Machine-learning estimates for real and hypothetical materials:

* non-crystalline Sn22.6Zn7.8In6.7O63: ML-r2SCAN (remark: a learned potential made the glass) static dielectric constant 15.0
* amorphous C74W26 oxide: ML-r2SCAN (remark: a learned potential made the glass) static dielectric constant 7.00